Machine-learning estimates, not calculations

{"formula": "2H-tungsten disulfide", "case": "nearest-neighbor As_W–Hf_W pair", "xc": "ML-estimated hybrid DFT (HSE06)", "remark": "shallow levels aren't counted", "(2-/3-) charge transition level above the VBM [eV]": 1.22}
{"formula": "silicon", "case": "nearest-neighbor Al_Si–Mn_i pair", "xc": "estimated hybrid DFT (HSE06)", "remark": "shallow levels aren't counted", "(1+/0) charge transition level above the VBM [eV]": 0.88}
{"formula": "cubic indium oxide", "case": "nearest-neighbor Br_O–Zn_In pair", "xc": "ML-hybrid DFT (HSE06)", "remark": "shallow levels aren't counted", "(3+/2+) charge transition level above the VBM [eV]": 0.27}
{"formula": "monoclinic zirconia", "sg": "P21/c, No. 14", "case": "complex of C at the O position and an interstitial vanadium atom", "xc": "surrogate hybrid DFT (HSE06)", "remark": "shallow levels aren't counted", "(5+/3+) charge transition level above the VBM [eV]": 2.29}
{"formula": "monoclinic hafnium oxide", "case": "nearest-neighbor P_Hf–W_Hf pair", "xc": "ML-estimated hybrid DFT (HSE06)", "remark": "shallow levels aren't counted", "(3+/2+) charge transition level above the VBM [eV]": 2.87}
{"formula": "hexagonal La2O3", "sg": "P-3m1", "case": "P on O's site next to Si on La's site", "xc": "surrogate hybrid DFT (HSE06)", "remark": "shallow levels aren't counted", "(4+/2+) charge transition level above the VBM [eV]": 2.51}
{"formula": "wurtzite AlN", "sg": "P63mc", "case": "Na on Al's site next to Ni on Al's site", "xc": "surrogate hybrid DFT (HSE06)", "remark": "shallow levels aren't counted", "(1-/2-) charge transition level above the VBM [eV]": 1.83}
{"formula": "wurtzite beryllium oxide", "case": "nearest-neighbor As_O–F_i pair", "xc": "estimated hybrid DFT (HSE06)", "remark": "shallow levels aren't counted", "(1-/2-) charge transition level above the VBM [eV]": 4.79}
{"formula": "hafnon (hafnium silicate)", "case": "nearest-neighbor Al_Hf–Co_i pair", "xc": "ML-estimated hybrid DFT (HSE06)", "remark": "shallow levels aren't counted", "acceptor ionization energy (0/1-) [eV]": 6.1}
{"formula": "rhombohedral lanthanum aluminate", "case": "nearest-neighbor Sb_Al–C_i pair", "xc": "ML-estimated hybrid DFT (HSE06)", "remark": "shallow levels aren't counted", "(2+/1+) charge transition level above the VBM [eV]": 3.36}
{"formula": "alpha-quartz silica", "sg": "P3221, No. 154", "case": "nearest-neighbor Ga_Si–Sn_Si pair", "xc": "ML-hybrid DFT (HSE06)", "remark": "shallow levels aren't counted", "(1-/2-) charge transition level above the VBM [eV]": 7.29}
{"formula": "monoclinic IGZO", "sg": "P2/m, No. 10", "case": "nearest-neighbor O_In–Y_Ga pair, ordered alloy phase", "xc": "surrogate hybrid DFT (HSE06)", "remark": "shallow levels aren't counted", "(1+/0) charge transition level above the VBM [eV]": 1.86}
{"formula": "4H-silicon carbide", "case": "nearest-neighbor Cl_C–Sc_Si pair", "xc": "ML-hybrid DFT (HSE06)", "remark": "shallow levels aren't counted", "(2+/1+) charge transition level above the VBM [eV]": 2.3}
{"formula": "h-BN", "sg": "P63/mmc", "case": "F on N's site next to N on B's site", "xc": "ML-hybrid DFT (HSE06)", "remark": "shallow levels aren't counted", "(1-/2-) charge transition level above the VBM [eV]": 5.21}
{"formula": "β-Ga2O3", "sg": "C2/m", "case": "N on O's site next to O on Ga's site", "xc": "surrogate hybrid DFT (HSE06)", "remark": "shallow levels aren't counted", "(4+/3+) charge transition level above the VBM [eV]": 0.71}
{"formula": "zircon (ZrSiO4)", "case": "nearest-neighbor Ta_Si–N_i pair", "xc": "surrogate hybrid DFT (HSE06)", "remark": "shallow levels aren't counted", "(1+/0) charge transition level above the VBM [eV]": 2.37}
{"formula": "wurtzite GaN", "sg": "P63mc", "case": "C on Ga's site next to Te on N's site", "xc": "surrogate hybrid DFT (HSE06)", "remark": "shallow levels aren't counted", "(2+/1+) charge transition level above the VBM [eV]": 2.7}
{"formula": "magnesium oxide", "case": "nearest-neighbor Li_Mg–Te_O pair", "xc": "ML-estimated hybrid DFT (HSE06)", "remark": "shallow levels aren't counted", "(2+/1+) charge transition level above the VBM [eV]": 0.99}
{"formula": "beta-silicon nitride", "case": "nearest-neighbor Sn_Si–Cr_i pair", "xc": "estimated hybrid DFT (HSE06)", "remark": "shallow levels aren't counted", "(2+/1+) charge transition level above the VBM [eV]": 1.33}
{"formula": "cadmium telluride", "case": "nearest-neighbor Fe_i–Ni_i pair", "xc": "estimated hybrid DFT (HSE06)", "remark": "shallow levels aren't counted", "(2+/1+) charge transition level above the VBM [eV]": 0.41}
{"formula": "zinc-blende GaAs", "sg": "F-43m", "case": "F on As's site next to Si on Ga's site", "xc": "ML-predicted hybrid DFT (HSE06)", "remark": "shallow levels aren't counted", "(3+/1+) charge transition level above the VBM [eV]": 0.33}
{"formula": "zinc oxide", "case": "nearest-neighbor C_i–H_i pair", "xc": "ML-estimated hybrid DFT (HSE06)", "remark": "shallow levels aren't counted", "(2+/1+) charge transition level above the VBM [eV]": 0.78}
{"formula": "alpha-alumina", "case": "nearest-neighbor P_Al–Si_Al pair", "xc": "ML-estimated hybrid DFT (HSE06)", "remark": "shallow levels aren't counted", "(1-/3-) charge transition level above the VBM [eV]": 6.79}
{"formula": "zinc blende Si0.5Ge0.5", "sg": "F-43m, No. 216", "case": "nearest-neighbor Li_Ge–H_i pair, ordered alloy phase", "xc": "ML-estimated hybrid DFT (HSE06)", "remark": "shallow levels aren't counted", "(1-/2-) charge transition level above the VBM [eV]": 1.04}
{"formula": "alpha-quartz germanium dioxide", "sg": "P3121, No. 152", "case": "nearest-neighbor Al_Ge–Mo_Ge pair", "xc": "estimated hybrid DFT (HSE06)", "remark": "shallow levels aren't counted", "(1+/0) charge transition level above the VBM [eV]": 3.32}
{"formula": "cubic Sc2O3", "sg": "Ia-3", "case": "Be on Sc's site next to Nb on Sc's site", "xc": "ML-estimated hybrid DFT (HSE06)", "remark": "shallow levels aren't counted", "acceptor ionization energy (0/1-) [eV]": 4.51}
{"formula": "monoclinic ordered Hf0.5Zr0.5O2", "sg": "Pc, No. 7", "case": "nearest-neighbor Mn_Zr–N_O pair, ordered alloy phase", "xc": "estimated hybrid DFT (HSE06)", "remark": "shallow levels aren't counted", "acceptor ionization energy (0/1-) [eV]": 2.38}
{"formula": "cubic carbon", "sg": "Fd-3m, No. 227", "case": "nearest-neighbor Ga_C–H_i pair", "xc": "ML-estimated hybrid DFT (HSE06)", "remark": "shallow levels aren't counted", "acceptor ionization energy (0/1-) [eV]": 4.29}